A fitted model's guesses (not calculations)

With ML-DFT (r2SCAN), we obtain for the (121) surface plane of Ge3Li4Sb4 [Immm] a work function of 4.14 eV. With ML-RPBE, we obtain for the (001) surface of BaSrCa2Si2 [Pnma] an adsorption energy of N by RPBE of -0.49 eV. With ML-DFT (r2SCAN), we obtain for BaCu9Si2Au [P2/c] a formation energy of -0.13 eV per atom. With ML-r2SCAN+D4, we obtain for CeClPo [P3m1] a formation energy of -2.01 eV per atom. With ML-DFT (r2SCAN), we obtain for BaO4Rb2Zn2 [C2/m] a bulk modulus of 50.2 GPa. Calculations on monolayer WSSe (S side down) on Al(111) with ML-r2SCAN+rVV10 yield a unrelaxed work of separation of 0.39 J/m². Calculations on Be4CrN4 [P6_3mc] with ML-DFT (r2SCAN) (remark: without LO-TO splitting) yield a highest zone-center phonon frequency of 962 cm⁻¹. Calculations on Cu2Rb2S4Zr [I4/m] with ML-DFT (r2SCAN) (remark: without LO-TO splitting) yield a highest zone-center phonon frequency of 379 cm⁻¹. With ML-DFT (r2SCAN), we obtain for Ba2InNbO6 (barium indium niobate) [Fm-3m] an electronic permittivity of 4.51. Calculations on a β-Ga2O3/β-(Al0.75Ga0.25)2O3 heterostructure, coherently strained to (010)-oriented β-Ga2O3 with an ML model of a dielectric-dependent hybrid + SOC (remark: this method failed a lab check) yield an electron barrier from the first layer into the second of 1.46 eV. Calculations on Pb2MnWO6 [Pnma] (at 300 K) with ML-r2SCAN+U yield an isotopically pure lattice thermal conductivity of 1.25 W/(m K). With ML-DFT (r2SCAN), we obtain for the aluminum–zirconium anti-site defect pair in AlLa3S7Zr [P6_3] (charge: 0) an energy to exchange two nearby atoms of 1.97 eV. Calculations on Ag2CdGeO4 [I-42m] with ML-HSE06, on the structure from r2SCANh yield an electronic permittivity in HSE06 of 4.36. Calculations on an a-Sc0.8Sr0.2O1.4/GaN gate stack with ML-r2SCAN with hybrid band edges (remark: a learned potential made the glass; this method failed a lab check) yield an electron barrier of 1.83 eV. Calculations on Rh2Ru2Sc3Ta16 [C2] with ML-r2SCAN+rVV10 yield a bulk modulus of 197 GPa. Calculations on the (310) surface plane of B2Ba4N4O [Cmce] (from the bulk band edges) with ML-DFT (r2SCAN) yield an ionization potential of 2.71 eV. Calculations on SrTiN2(001) deposited on Cu2ZnSiTe4(001) with ML-r2SCAN+rVV10 with HSE06 band edges yield a valence offset (film less substrate) of -0.22 eV. Calculations on the (100) surface plane of Cu4In2LuO12Rh [P1] with ML-RPBE yield an adsorption energy of H by RPBE of -1.88 eV. With ML-r2SCAN+rVV10, we obtain for BaLi2O3TeTi [P-1] a mean electron effective mass of 4.1 electron masses. With ML-r2SCAN+rVV10, we obtain for the (001) surface plane of CdCl3H3O [Pnma] (from the bulk band edges) an ionization potential of 7.62 eV. Calculations on a largely disordered LaRu/a-HfSiO4 gate stack, interfacial oxygen 4.5 nm⁻² with ML-DFT (r2SCAN) (remark: a learned potential made the glass) yield a unrelaxed work of separation of 2.37 J/m². Calculations on Bi2CaGa [P4/mmm] with ML-r2SCAN+rVV10 yield a formation energy of -0.37 eV per atom. With ML-DFT (r2SCAN), we obtain for a Mo3Al/a-HfSiO4 gate stack, interfacial oxygen 2 nm⁻² (remark: a learned potential made the glass) a unrelaxed work of separation of 1.56 J/m². Calculations on a-La–Y–Sr–O (27 at.% La, 9 at.% Y, 4.9 at.% Sr and 59 at.% O) with ML-r2SCAN+rVV10 (remark: a learned potential made the glass) yield a Young's modulus of 76 GPa. Calculations on GaHgInS4 [I-4] with ML-hybrid DFT (HSE06) yield a predicted band gap of 2.37 eV. With ML-DFT (r2SCAN), we obtain for the (100) surface plane of C16H13N3O5S [P-1] a surface energy of 0.06 J/m². Calculations on F replacing O (F_O) in Bi25GaO39 [P1] (in the growth limit that most favours this defect) with ML-r2SCAN with HSE06 band edges (remark: further charges may be stable) yield a formation energy with Fermi level in mid gap of -0.34 eV. With ML-r2SCAN+rVV10 with HSE06 band edges, we obtain for BeSiN2(100) contacted by V8N(100) (remark: this method failed a lab check) an electron barrier of 3.13 eV. With ML-r2SCAN+rVV10, we obtain for CsKTe [P63/mmc] a formation energy of -1.26 eV per atom. With ML-r2SCAN+rVV10, we obtain for AlAs2Ga9GeS11Se2Zn2 [P1] a shear modulus of 28.7 GPa. Calculations on monolayer TiS3 on TaC(100) with ML-r2SCAN+rVV10 with HSE06 band edges (remark: this method failed a lab check) yield an electron barrier of 0.10 eV. With ML-r2SCAN+rVV10 with HSE06 band edges, we obtain for Cr replacing Cd (Cr_Cd) in ordered Cd0.75Zn0.25Te [P-43m] (remark: further charges may be stable) a transition level above valence band (+1/0) of 0.27 eV.